Estimated by a model fitted to DFT

{"formula": "bixbyite Y2O3", "case": "N hopping between interstitial positions, triply positive", "xc": "estimated hybrid DFT (HSE06)", "migration barrier [eV]": 1.06}
{"formula": "InP", "case": "C–Sn complex (C_{In}–Sn_{In})", "xc": "estimated hybrid DFT (HSE06)", "binding energy Eb (> 0 is attractive) for (C_{In}–Sn_{In})[2+] formed from C_{In}[+] + Sn_{In}[+] [eV]": -0.2}
{"formula": "AlN", "case": "Mg–P complex (Mg_{Al}–P_{N})", "xc": "estimated hybrid DFT (HSE06)", "binding energy Eb (> 0 is attractive) for neutral defects [eV]": 1.12}
{"formula": "monoclinic ZrO2", "case": "P–Co complex (P_{Zr}–Co_{i})", "xc": "estimated hybrid DFT (HSE06)", "binding energy Eb (> 0 is attractive) for (P_{Zr}–Co_{i})[-] formed from P_{Zr}[-] + Co_{i}[0] [eV]": 1.31}
{"formula": "C-type Sc2O3", "case": "C–Sn complex (C_{O}–Sn_{Sc})", "xc": "estimated hybrid DFT (HSE06)", "binding energy Eb (> 0 is attractive) for Fermi energy at mid-gap [eV]": 0.67}
{"formula": "GaSb", "case": "B–B complex (B_{Ga}–B_{Ga})", "xc": "ML-hybrid DFT (HSE06)", "binding energy Eb (> 0 is attractive) for (B_{Ga}–B_{Ga})[0] formed from B_{Ga}[0] + B_{Ga}[0] [eV]": -0.13}
{"formula": "diamond-cubic C", "case": "migration of the Co_{C}–V_{C} pair, doubly negative", "xc": "estimated DFT (r2SCAN)", "migration barrier [eV]": 6.39}
{"formula": "HfZrO4", "sg": "Pc", "case": "Sc on Hf's site next to interstitial Mn, an ordered alloy", "xc": "ML-estimated hybrid DFT (HSE06)", "binding energy Eb (> 0 is attractive) for neutral defects [eV]": 3.36}
{"formula": "Ge", "case": "Ga–O complex (Ga_{Ge}–O_{i})", "xc": "ML-predicted hybrid DFT (HSE06)", "binding energy Eb (> 0 is attractive) for (Ga_{Ge}–O_{i})[-] formed from Ga_{Ge}[-] + O_{i}[0] [eV]": 0.12}
{"formula": "garnet Y3Al5O12", "case": "La hopping between interstitial positions, triply positive", "xc": "ML-estimated hybrid DFT (HSE06)", "migration barrier [eV]": 1.66}
{"formula": "rock-salt TiC", "case": "migration of the F_{C}–V_{C} pair", "xc": "ML-DFT (r2SCAN)", "migration barrier [eV]": 3.59}
{"formula": "monoclinic HfO2", "sg": "#14", "case": "C–Re complex (C_{Hf}–Re_{Hf})", "xc": "estimated hybrid DFT (HSE06)", "binding energy Eb (> 0 is attractive) for (C_{Hf}–Re_{Hf})[0] formed from C_{Hf}[0] + Re_{Hf}[0] [eV]": 0.65}
{"formula": "zircon-type ZrSiO4", "case": "F–Li complex (F_{O}–Li_{Si})", "xc": "estimated hybrid DFT (HSE06)", "binding energy Eb (> 0 is attractive) for (F_{O}–Li_{Si})[2-] formed from F_{O}[+] + Li_{Si}[3-] [eV]": 2.35}
{"formula": "zinc-blende Si0.5Ge0.5", "case": "Ga–Ru complex (Ga_{Ge}–Ru_{Si}), an ordered alloy", "xc": "ML-hybrid DFT (HSE06)", "binding energy Eb (> 0 is attractive) for (Ga_{Ge}–Ru_{Si})[-] formed from Ga_{Ge}[-] + Ru_{Si}[0] [eV]": 0.25}
{"formula": "theta-Al2O3", "case": "Ca–vacancy complex (Ca_{Al}–V_{Al})", "xc": "surrogate hybrid DFT (HSE06)", "binding energy Eb (> 0 is attractive) for neutral defects [eV]": 1.5}
{"formula": "hexagonal La2O3", "sg": "P-3m1", "case": "Ta on La's site next to a vacancy of La", "xc": "ML-predicted hybrid DFT (HSE06)", "remark": "shallow levels aren't counted", "(2-/-) level relative to the valence band maximum [eV]": 4.73}
{"formula": "HfSiO4", "sg": "#141", "case": "As–Sn complex (As_{O}–Sn_{Si})", "xc": "ML-predicted hybrid DFT (HSE06)", "remark": "shallow levels aren't counted", "(+/2+) level's depth below the conduction band minimum [eV]": 5.21}
{"formula": "alpha-quartz SiO2", "case": "N–O complex (N_{O}–O_{i})", "xc": "ML-estimated hybrid DFT (HSE06)", "remark": "shallow levels aren't counted", "(3-/-) level relative to the valence band maximum [eV]": 6.1}
{"formula": "MgO", "sg": "Fm-3m", "case": "interstitial Be next to interstitial C", "xc": "estimated hybrid DFT (HSE06)", "remark": "shallow levels aren't counted", "(4+/5+) level's depth below the conduction band minimum [eV]": 6.03}
{"formula": "zinc-blende ZnS", "case": "Cd–C complex (Cd_{Zn}–C_{i})", "xc": "ML-hybrid DFT (HSE06)", "binding energy Eb (> 0 is attractive) for (Cd_{Zn}–C_{i})[2-] formed from Cd_{Zn}[0] + C_{i}[2-] [eV]": 0.3}
{"formula": "c-BN", "case": "Ga–O complex (Ga_{B}–O_{i})", "xc": "ML-predicted hybrid DFT (HSE06)", "binding energy Eb (> 0 is attractive) for (Ga_{B}–O_{i})[0] formed from Ga_{B}[0] + O_{i}[0] [eV]": -0.02}
{"formula": "beta-Ga2O3", "sg": "#12", "case": "Mo–S complex (Mo_{Ga}–S_{O})", "xc": "ML-predicted hybrid DFT (HSE06)", "binding energy Eb (> 0 is attractive) for (Mo_{Ga}–S_{O})[2+] formed from Mo_{Ga}[2+] + S_{O}[0] [eV]": -0.12}
{"formula": "orthorhombic Si2N2O", "case": "Ta hopping between interstitial positions, net charge 0", "xc": "ML-hybrid DFT (HSE06)", "migration barrier [eV]": 0.88}
{"formula": "Cu2O", "sg": "#224", "case": "Cl–N complex (Cl_{O}–N_{O})", "xc": "ML-predicted hybrid DFT (HSE06)", "remark": "shallow levels aren't counted", "(0/+) level relative to the valence band maximum [eV]": 0.26}